Approximate values from a learned model for possibly hypothetical materials (not simulated directly).

* Al4Cu3B2Mo3O18 [P-1, No. 2], at 300 K: ML-r²SCAN+U lattice thermal conductivity without isotope scattering 6.0 W/m·K
* Si2O3Br2 [I-42d, No. 122]: ML-HSE06 with spin-orbit coupling where it matters, over all directions electron effective mass 0.50 m_e
* nickel [Fm-3m, No. 225], dilute-limit Ti incorporation: ML-r2SCAN enthalpy of dissolution of the solute from its elemental form -1.45 eV
* Ba3La(CN2)2F5 [Cm], Ba migration by the vacancy mechanism, charge: 2, path: the easiest: ML-HSE06 on a learned potential's paths migration energy 0.95 eV
* melt-quenched amorphous 58Ta2O5–29Nb2O5–13Bi2O3 (mol%): ML-r²SCAN+rVV10 (remark: a learned potential made the glass) mass density ρm 6.67 g/cm^3
* Mg4SnO5 [Cmcm, No. 63]: ML-r2SCAN (remark: without LO-TO splitting) highest optical phonon frequency at Γ 653 cm⁻¹
* CdBe3Se4 [P-43m, No. 215], paired Be-on-Cd and Cd-on-Be antisites, charge: 0: ML-r2SCAN formation energy of a close antisite pair -0.27 eV
* a-Ta60B28Co12: ML-r2SCAN (remark: a learned potential made the glass) formation energy E_f -0.19 eV per atom
* CaLaPtAg [Amm2, No. 38]: ML-r2SCAN heat of formation -0.74 eV per atom
* melt-quenched amorphous As40Sb6Se51S3: ML-HSE06 (remark: a learned potential made the glass) predicted Eg (without band tails) 2.09 eV
* Zr(0001) on Ta2C(0001) (anti-CdI2 structure): ML-r²SCAN+rVV10 (remark: this method failed a lab check) ideal work of separation 4.50 J/m2
* Cu2GeTeSe2 [Imm2], neutral Se vacancy, Se-rich: ML-r2SCAN ΔEf 1.74 eV